- La4W3Sc (Pmm2): ML-DFT-r2SCAN bulk modulus 53 GPa
- Sr2Cu4SiTe8Ir (P1): ML-HSE06 with spin-orbit coupling estimated band gap 0.07 eV
- Ba3Y4S9 (R32): ML-r²SCAN0 electronic permittivity 4.92
- Au(111) on CaZrO3(001) (orthorhombic perovskite structure): ML-r²SCAN+rVV10 (remark: this method failed a lab check) work of separation 0.84 J/m²
- K0.5Na0.5Ta0.75Nb0.25O3/LaAlxSc1−xO3 (x = 0.5) heterostructure, strained to BiScO3 (001): an ML model of a dielectric-dependent hybrid+SOC (remark: this method failed a lab check) hole barrier from the first layer into the second 0.12 eV
- non-crystalline Sb23Te56Se21: ML-DFT-r2SCAN (remark: a learned potential made the glass) static dielectric constant 38.5
- Mg3Au20P6(111) surface (Fm-3m): ML-RPBE adsorption energy of N by RPBE 1.03 eV
- a-SiO2/radium oxide/a-HfO2 heterostructure with an interlayer cation sheet density of 3.6×10¹⁴ cm⁻²: ML-DFT-r2SCAN (remark: a learned potential made the glass; this method failed a lab check; the HfO2 is largely crystalline) threshold shift -1.120 V